ML-HSE06 + spin-orbit coupling predicts that the junction between In₀.₈₁₂₅Ga₀.₁₈₇₅As₀.₈₁₂₅Sb₀.₁₈₇₅ and InAs₁₋ₓPₓ (x = 0.0625), (001) orientation, at the in-plane lattice constant of InAs (remark: this method failed a lab check) has a valence band lineup (In₀.₈₁₂₅Ga₀.₁₈₇₅As₀.₈₁₂₅Sb₀.₁₈₇₅ measured from InAs₀.₉₃₇₅P₀.₀₆₂₅) of 0.2 eV. ML-HSE06 + spin-orbit coupling gives the junction between Si₁₋ₓGeₓ (x = 0.46875) and Si₁₋ₓGeₓ (x = 0.9375), (110) orientation, at the in-plane lattice constant of Si (remark: this method failed a lab check) a valence band lineup (Si₀.₅₃₁₂₅Ge₀.₄₆₈₇₅ measured from Si₀.₀₆₂₅Ge₀.₉₃₇₅) of -0.5 eV. ML-HSE06 + spin-orbit coupling predicts that the junction between InₓGa₁₋ₓSb (x = 0.5) and In₀.₆₈₇₅Al₀.₁₈₇₅Ga₀.₁₂₅As, (001) orientation, at the in-plane lattice constant of In₀.₉₃₇₅Ga₀.₀₆₂₅P (remark: this method failed a lab check) has a valence band lineup (In₀.₅Ga₀.₅Sb measured from In₀.₆₈₇₅Al₀.₁₈₇₅Ga₀.₁₂₅As) of 1.1 eV. ML-HSE06 + spin-orbit coupling predicts that the junction between AlₓGa₁₋ₓSb (x = 0.4375) and In₀.₅₆₂₅Al₀.₁₈₇₅Ga₀.₂₅As, (110) orientation, at the in-plane lattice constant of InP (remark: this method failed a lab check) has a valence band lineup (Al₀.₄₃₇₅Ga₀.₅₆₂₅Sb measured from In₀.₅₆₂₅Al₀.₁₈₇₅Ga₀.₂₅As) of 0.8 eV. ML-HSE06 + spin-orbit coupling predicts that Zn0.75Mg0.25Se0.25Te0.75/GaSb on InP(110) (remark: this method failed a lab check) has a valence band lineup (Zn₀.₇₅Mg₀.₂₅Se₀.₂₅Te₀.₇₅ measured from GaSb) of -1.2 eV. ML-HSE06 + spin-orbit coupling gives the junction between In₀.₅₆₂₅Ga₀.₄₃₇₅As₀.₅P₀.₅ and ZnₓMg₁₋ₓSe (x = 0.1875), (001) orientation, at the in-plane lattice constant of InP (remark: this method failed a lab check) a valence band lineup (In₀.₅₆₂₅Ga₀.₄₃₇₅As₀.₅P₀.₅ measured from Zn₀.₁₈₇₅Mg₀.₈₁₂₅Se) of 1.5 eV. ML-HSE06 + spin-orbit coupling gives the junction between In₀.₃₇₅Ga₀.₆₂₅As₀.₈₁₂₅Sb₀.₁₈₇₅ and InₓGa₁₋ₓAs (x = 0.75), (001) orientation, at the in-plane lattice constant of AlSb (remark: this method failed a lab check) a valence band lineup (In₀.₃₇₅Ga₀.₆₂₅As₀.₈₁₂₅Sb₀.₁₈₇₅ measured from In₀.₇₅Ga₀.₂₅As) of 0.2 eV. ML-HSE06 + spin-orbit coupling gives the junction between InₓAl₁₋ₓAs (x = 0.25) and AlSb, (001) orientation, at the in-plane lattice constant of InP (remark: this method failed a lab check) a valence band lineup (In₀.₂₅Al₀.₇₅As measured from AlSb) of -0.8 eV. ML-HSE06 + spin-orbit coupling predicts that the junction between InₓAl₁₋ₓSb (x = 0.0625) and InₓAl₁₋ₓSb (x = 0.375), (001) orientation, at the in-plane lattice constant of In₀.₂₅Al₀.₇₅Sb (remark: this method failed a lab check) has a valence band lineup (In₀.₀₆₂₅Al₀.₉₃₇₅Sb measured from In₀.₃₇₅Al₀.₆₂₅Sb) of -0.1 eV. ML-HSE06 + spin-orbit coupling predicts that the junction between In₀.₃₇₅Ga₀.₆₂₅As₀.₈₇₅Sb₀.₁₂₅ and Al₀.₈₇₅Ga₀.₁₂₅As₀.₁₈₇₅Sb₀.₈₁₂₅, (001) orientation, at the in-plane lattice constant of GaSb (remark: this method failed a lab check) has a valence band lineup (In₀.₃₇₅Ga₀.₆₂₅As₀.₈₇₅Sb₀.₁₂₅ measured from Al₀.₈₇₅Ga₀.₁₂₅As₀.₁₈₇₅Sb₀.₈₁₂₅) of 0.2 eV. ML-HSE06 + spin-orbit coupling gives the junction between InₓAl₁₋ₓP (x = 0.25) and AlₓGa₁₋ₓP (x = 0.75), (001) orientation, at the in-plane lattice constant of ZnS₀.₉₃₇₅Se₀.₀₆₂₅ (remark: this method failed a lab check) a valence band lineup (In₀.₂₅Al₀.₇₅P measured from Al₀.₇₅Ga₀.₂₅P) of 0.1 eV. ML-HSE06 + spin-orbit coupling gives the junction between ZnS₀.₃₇₅Se₀.₃₁₂₅Te₀.₃₁₂₅ and Si₁₋ₓGeₓ (x = 0.96875), (001) orientation, at the in-plane lattice constant of InP (remark: this method failed a lab check) a valence band lineup (ZnS₀.₃₇₅Se₀.₃₁₂₅Te₀.₃₁₂₅ measured from Si₀.₀₃₁₂₅Ge₀.₉₆₈₇₅) of -1.1 eV. ML-HSE06 + spin-orbit coupling gives the junction between In₀.₂₅Ga₀.₇₅As₀.₁₂₅Sb₀.₈₇₅ and In₀.₈₇₅Ga₀.₁₂₅As₀.₈₇₅Sb₀.₁₂₅, (001) orientation, at the in-plane lattice constant of In₀.₁₂₅Al₀.₈₇₅Sb (remark: this method failed a lab check) a valence band lineup (In₀.₂₅Ga₀.₇₅As₀.₁₂₅Sb₀.₈₇₅ measured from In₀.₈₇₅Ga₀.₁₂₅As₀.₈₇₅Sb₀.₁₂₅) of 0.3 eV. ML-HSE06 + spin-orbit coupling predicts that the junction between In₀.₅Ga₀.₅As₀.₉₃₇₅Sb₀.₀₆₂₅ and In₀.₇₅Al₀.₂₅As₀.₄₃₇₅P₀.₅₆₂₅, (001) orientation, at the in-plane lattice constant of InP (remark: this method failed a lab check) has a valence band lineup (In₀.₅Ga₀.₅As₀.₉₃₇₅Sb₀.₀₆₂₅ measured from In₀.₇₅Al₀.₂₅As₀.₄₃₇₅P₀.₅₆₂₅) of 0.4 eV. ML-HSE06 + spin-orbit coupling gives the junction between In₀.₇₅Ga₀.₂₅As₀.₁₈₇₅P₀.₈₁₂₅ and In₀.₁₈₇₅Al₀.₆₈₇₅Ga₀.₁₂₅As, (001) orientation, at the in-plane lattice constant of InP (remark: this method failed a lab check) a valence band lineup (In₀.₇₅Ga₀.₂₅As₀.₁₈₇₅P₀.₈₁₂₅ measured from In₀.₁₈₇₅Al₀.₆₈₇₅Ga₀.₁₂₅As) of 0.0 eV. ML-HSE06 + spin-orbit coupling predicts that the junction between AlAs₁₋ₓPₓ (x = 0.8125) and AlₓGa₁₋ₓP (x = 0.75), (001) orientation, at the in-plane lattice constant of GaP (remark: this method failed a lab check) has a valence band lineup (AlAs₀.₁₈₇₅P₀.₈₁₂₅ measured from Al₀.₇₅Ga₀.₂₅P) of 0.0 eV. ML-HSE06 + spin-orbit coupling gives the junction between Hg₀.₃₁₂₅Zn₀.₃₇₅Cd₀.₃₁₂₅S and MgS₁₋ₓSeₓ (x = 0.375), (001) orientation, at the in-plane lattice constant of GaAs (remark: this method failed a lab check) a valence band lineup (Hg₀.₃₁₂₅Zn₀.₃₇₅Cd₀.₃₁₂₅S measured from MgS₀.₆₂₅Se₀.₃₇₅) of 0.6 eV. ML-HSE06 + spin-orbit coupling predicts that Al0.375Ga0.625N/Mg0.1875Zn0.8125O on Al0.8125Ga0.1875N(0001) (remark: this method failed a lab check) has a valence band lineup (Al₀.₃₇₅Ga₀.₆₂₅N measured from Mg₀.₁₈₇₅Zn₀.₈₁₂₅O) of -0.3 eV. ML-HSE06 + spin-orbit coupling predicts that Mg0.125Zn0.875O/Al0.8125Ga0.1875N on In0.25Ga0.75N(0001) (remark: this method failed a lab check) has a valence band lineup (Mg₀.₁₂₅Zn₀.₈₇₅O measured from Al₀.₈₁₂₅Ga₀.₁₈₇₅N) of 0.2 eV. ML-HSE06 + spin-orbit coupling predicts that Al0.0625Ga0.9375As0.1875P0.8125/GaAs0.25P0.75 on Al0.75Ga0.25P(001) (remark: this method failed a lab check) has a valence band lineup (Al₀.₀₆₂₅Ga₀.₉₃₇₅As₀.₁₈₇₅P₀.₈₁₂₅ measured from GaAs₀.₂₅P₀.₇₅) of -0.1 eV. ML-HSE06 + spin-orbit coupling gives the junction between In₀.₅₆₂₅Al₀.₁₈₇₅Ga₀.₂₅As₀.₆₂₅P₀.₃₇₅ and CdS₁₋ₓSeₓ (x = 0.9375), (001) orientation, at the in-plane lattice constant of In₀.₂₅Ga₀.₇₅As (remark: this method failed a lab check) a valence band lineup (In₀.₅₆₂₅Al₀.₁₈₇₅Ga₀.₂₅As₀.₆₂₅P₀.₃₇₅ measured from CdS₀.₀₆₂₅Se₀.₉₃₇₅) of 0.5 eV. ML-HSE06 + spin-orbit coupling gives the junction between HgₓCd₁₋ₓTe (x = 0.6875) and MgS₁₋ₓTeₓ (x = 0.875), (110) orientation, at the in-plane lattice constant of CdTe (remark: this method failed a lab check) a valence band lineup (Hg₀.₆₈₇₅Cd₀.₃₁₂₅Te measured from MgS₀.₁₂₅Te₀.₈₇₅) of 0.9 eV. ML-HSE06 + spin-orbit coupling gives the junction between In₀.₆₈₇₅Al₀.₃₁₂₅As₀.₆₂₅P₀.₃₇₅ and InₓGa₁₋ₓAs (x = 0.1875), (001) orientation, at the in-plane lattice constant of In₀.₅₆₂₅Al₀.₄₃₇₅As (remark: this method failed a lab check) a valence band lineup (In₀.₆₈₇₅Al₀.₃₁₂₅As₀.₆₂₅P₀.₃₇₅ measured from In₀.₁₈₇₅Ga₀.₈₁₂₅As) of -0.4 eV. ML-HSE06 + spin-orbit coupling predicts that Si0.75Ge0.25/Si on InAs(001) (remark: this method failed a lab check) has a valence band lineup (Si₀.₇₅Ge₀.₂₅ measured from Si) of 0.1 eV.